Neither calculated nor measured, every value below is a machine-learned model's estimate of what the named method would find. Some random noise has been added.

In the case of W on the Si sublattice directly beside Cr at an interstitial site in SiGe, ordered as zinc blende (the real alloy is random), the pair binding strength (energy by which the neutral pair lies below its separate neutral constituents) from surrogate HSE06 is 2.5 eV.
We consider a single C interstitial bound to a monovacancy with four As substituted in its first shell in germanium, for which the surrogate HSE06 sequential binding energy (energy with which the preformed neutral cluster holds one further neutral interstitial) is 0.60 eV.
For the nearest-neighbour pair of substitutional N on the Si site and Sb occupying one Si site in SiGe, ordered as zinc blende (the real alloy is random), the surrogate HSE06 pair binding strength (energy by which the neutral pair lies below its separate neutral constituents) is 0.75 eV.
Evaluating the defect-pair binding energy for the Nb interstitial with an extra Cu atom between lattice sites as its nearest neighbour in SiGe (remark: all defects neutral) with surrogate HSE06 gives about 0.8 eV.
